Surrogate-model predictions for known or invented materials (not calculations).

When Rb₂RaCd₂As₁₂C₂ (Pm) is calculated with ML-r2SCAN+rVV10, the shear modulus is 11.9 GPa.
We ran ML-r²SCAN on Zr₃TiAs₂ (Immm) and found that its shear modulus is 71 GPa.
We ran ML-r²SCAN on Na₃Nb₃MoO₁₂ (R3̄) and found that its shear modulus is 36.2 GPa.
We ran ML-r²SCAN on ZrV3B2C2 (Amm2) and found that its shear modulus is 191 GPa.
When Ca₂InGe₂ (P4/mbm) is calculated with ML-r²SCAN, the shear modulus is 35.3 GPa.
When Y₂TiZn₃O₈ (P4̄) is calculated with ML-r²SCAN, the shear modulus is 51 GPa.
We ran ML-r2SCAN+rVV10 on La₉Si₃I₂Br₆ (Immm) and found that its shear modulus is 20.0 GPa.
We ran ML-r²SCAN on Sr3(PO4)2 (Cmce) and found that its shear modulus is 43.4 GPa.
We ran ML-r²SCAN on Sc2IrAl3 (P63/mmc) and found that its shear modulus is 88 GPa.
We ran ML-r²SCAN on Mn₅Ga₃Ge₂ (Cmcm) and found that its shear modulus is 53 GPa.
When BaCa₃Zr₆Zn₈In (I4̄) is calculated with ML-r²SCAN, the shear modulus is 33.0 GPa.
We ran ML-r²SCAN on Y₂ReB₆ (Pbam) and found that its shear modulus is 195 GPa.
When Hf₇ScNi₂₃ (C2/m) is calculated with ML-r²SCAN, the shear modulus is 87 GPa.
We ran ML-r²SCAN on Sn₆NiAl (C2/m) and found that its shear modulus is 21.4 GPa.
We ran ML-r²SCAN on K₄(CN)I₃ (R3m) and found that its shear modulus is 6.9 GPa.
We ran ML-GGA-PBEsol on SmPrHo₂Sb₂Se₂ (I4/mmm) and found that its shear modulus is 41.5 GPa.
When Sr4As2Te (I-42d) is calculated with ML-r2SCAN+rVV10, the shear modulus is 25.1 GPa.
When NaTmSe2 (R-3m) is calculated with ML-r²SCAN, the shear modulus is 30.0 GPa.
We ran ML-r²SCAN on Ca6OI2 (P-3m1) and found that its shear modulus is 11.4 GPa.
When ZrMn₂ (Fd3̄m) is calculated with ML-r2SCAN+rVV10, the shear modulus is 75 GPa.
We ran ML-r²SCAN on CaAl₂Sn₂ (C2) and found that its shear modulus is 21.7 GPa.
We ran ML-r2SCAN+rVV10 on BaEuBi₄ (Pm) and found that its shear modulus is 17.5 GPa.
We ran ML-r²SCAN on LiIn₂S₃Br (Ima2) and found that its shear modulus is 17.7 GPa.
We ran ML-r²SCAN on Sc₄Ni₃C₅ (C2/m) and found that its shear modulus is 80 GPa.
We ran ML-r²SCAN on Sc8Ti7N14 (R-3m) and found that its shear modulus is 182 GPa.
When Na₂SO (P1) is calculated with ML-r²SCAN, the shear modulus is 13.7 GPa.
We ran ML-r²SCAN on Tb11Sc12SbO36 (P1) and found that its shear modulus is 76 GPa.
When MoOsCu4 (F-43m) is calculated with ML-r²SCAN, the shear modulus is 101 GPa.
We ran ML-r²SCAN on Zr₁₂AgTi₃ (P4/mmm) and found that its shear modulus is 39.2 GPa.
When NaTl₂Ca(PO₄)₃ (C2/c) is calculated with ML-r2SCAN+rVV10, the shear modulus is 36.3 GPa.
When Fe₂NbAu₅ (P4₂/m) is calculated with ML-r²SCAN, the shear modulus is 40.8 GPa.
When HfGa₈FeGe₂Ru₃ (P3m1) is calculated with ML-r²SCAN, the shear modulus is 61 GPa.